Within ML-r²SCAN+rVV10 with HSE06 band edges, the Zn(0001)–corundum-type In₂O₃(0001) interface is found to have an Ec − EF at the interface of -0.38 eV.
Within ML-r2SCAN meta-GGA, amorphous Al82Zr11Si7 oxynitride with 6% N (remark: a learned potential made the glass) is found to have a static relative permittivity εr of 9.8.
amorphous Si₇₂B₁₆Cu₁₂ (density 2.320 g/cm³) was studied in ML-r2SCAN meta-GGA (remark: a learned potential made the glass), where its static relative permittivity εr equals 19.3.
LaPtZn (space group P63/mmc) was studied in ML-r²SCAN+rVV10, where its shear modulus of elasticity equals 19.8 GPa.
Within ML-r2SCAN meta-GGA, RbSnSb (space group I2₁2₁2₁, orthorhombic) is found to have a B0 of 16.6 GPa.
Within ML-r²SCAN+rVV10, the (10-1) surface of NaSnAlS₄ (space group P2₁, monoclinic) (from the bulk band edges) is found to have an E_vac − E_VBM of 6.68 eV.
Within ML-r²SCAN+U, Sr2CoSbO6 (space group C2/m) is found to have an E_f of -2.31 eV atom⁻¹.
V₄Zn₃GaSi₇Ni₂Rh₃ (space group P-4m2, tetragonal) was studied in ML-r2SCAN meta-GGA, where its shear modulus of elasticity equals 78 GPa.
Li and Ge on each other's sites in LiGeNbO5 (space group Pnma) (charge: 0) was studied in ML-r2SCAN meta-GGA, where its formation energy of a close antisite pair equals 2.21 eV.
LiAs₂ (space group P-31m, trigonal) was studied in ML-r²SCAN+rVV10, where its predicted Eg equals 0.16 eV.
The (010) surface of Cu₂CdZrSe₄ (space group Pmn2₁, orthorhombic) was studied in ML-r2SCAN meta-GGA, where its γ_surf equals 0.18 J/m2.
Within ML-r2SCAN meta-GGA, RuRh₂Pt₂ (space group Immm, orthorhombic) is found to have a plasma energy ħω_p of 7.28 eV.
Within ML-r²SCAN with HSE06 band edges, C_N in Al₅C₃N (space group P6₃mc, hexagonal) (Δμ at the growth limit of lowest defect ΔHf) (remark: further charges may be stable) is found to have a formation energy with the Fermi level at midgap of 0.08 eV.
V_S⁰ in Mg₅CrS₆ (space group C2/m, monoclinic) (μ_S at the S-rich limit) was studied in ML-r2SCAN meta-GGA, where its formation energy E_f equals 4.16 eV.
Within ML-r2SCAN meta-GGA, Al and Ni on each other's sites in Zr₃NiAl₂N (space group Fd-3m, cubic) (charge: 0) is found to have a formation energy of a close antisite pair of 1.39 eV.
Within ML-r²SCAN+rVV10, the Pt(001)–Ta₃N₅(011) interface (remark: this method failed a lab check) is found to have an ideal work of separation (W_sep) of 2.09 J/m2.
Within ML-r2SCAN meta-GGA, the LaSi/4H-SiC(0001) interface is found to have a specific interfacial energy of 1.82 J/m2.
Cs₂VBr₆ (space group Fm-3m, cubic) was studied in ML-r²SCAN+rVV10, where its valence-band hole effective mass equals 2.57 m0.
Within ML-r2SCAN meta-GGA, Hf₅Zr₂Sc₅Zn₆Cu₄ (space group P4mm, tetragonal) is found to have a plasma energy ħω_p of 2.69 eV.
amorphous Fe82B11Si7 was studied in ML-r2SCAN meta-GGA (remark: a learned potential made the glass), where its formation energy E_f equals 0.02 eV atom⁻¹.
Within ML-HSE06 + spin-orbit coupling, the Si₁₋ₓGeₓ (x = 0.46875)/Sc heterojunction, coherently strained to (001)-oriented Si (remark: this method failed a lab check) is found to have a conduction band lineup (Sc measured from Si₀.₅₃₁₂₅Ge₀.₄₆₈₇₅) of 0.17 eV.
Within ML-HSE06 hybrid DFT, N₁₄H₃₂I₄Bi₂Se₂ (space group P-1, triclinic) is found to have a predicted Eg of 3.45 eV.
V_Se in Cu₃NbSe₂S₂ (space group Cmm2, orthorhombic) was studied in ML-HSE06 hybrid DFT (remark: further charges may be stable), where its (0/−1) level relative to the valence band maximum equals 2.22 eV.
Within an ML model of a dielectric-dependent hybrid + spin-orbit coupling, the β-AlInₓGa₁₋ₓO₃ (x = 0.25)/β-AlGaO₃ heterojunction, coherently strained to (010)-oriented β-AlGaO₃ (remark: this method failed a lab check) is found to have a conduction band lineup (β-AlGaO₃ measured from β-AlIn₀.₂₅Ga₀.₇₅O₃) of 0.56 eV.
Within ML-r²SCAN+rVV10 with HSE06 band edges, marcasite-type NiSb₂(101) on a hexagonal AlN(10-10) substrate, fit 2 (remark: this method failed a lab check) is found to have an Ec − EF at the interface of 2.94 eV.
Within ML-HSE06 hybrid DFT, Ga₂Sb₄TeS₈ (space group C2/c, monoclinic) is found to have an electronic part of the relative permittivity (εel) of 8.4.
Within ML-r²SCAN+rVV10 with HSE06 band edges, the monolayer ZrSe₃/Os(10-10) interface (remark: this method failed a lab check) is found to have an Ec − EF at the interface of 0.19 eV.
Nb₃B₂ (space group P4/mbm, tetragonal) was studied in ML-r²SCAN+rVV10, where its predicted Eg equals 0.00 eV.
Within ML-HSE06 + spin-orbit coupling, the InₓAl₁₋ₓP (x = 0.5)/In₀.₀₆₂₅Al₀.₃₁₂₅Ga₀.₆₂₅P heterojunction, coherently strained to (001)-oriented GaAs₀.₄₃₇₅P₀.₅₆₂₅ (remark: this method failed a lab check) is found to have a valence band lineup (In₀.₅Al₀.₅P measured from In₀.₀₆₂₅Al₀.₃₁₂₅Ga₀.₆₂₅P) of -0.05 eV.
Within ML-r2SCAN meta-GGA, the (011) surface of Li₂YSbS₄ (space group Imma, orthorhombic) is found to have an E_vac − E_VBM of 5.00 eV.
Pm-3m NiAl(110) on Fm-3m K2Te(111), fit 2 was studied in ML-r²SCAN+rVV10 (remark: this method failed a lab check), where its separation work equals 0.38 J/m2.
Within ML-r²SCAN+rVV10 with HSE06 band edges, hexagonal InGaO₃(0001) on a cubic BaTe(100) substrate is found to have a valence band lineup (InGaO₃ measured from BaTe) of -2.89 eV.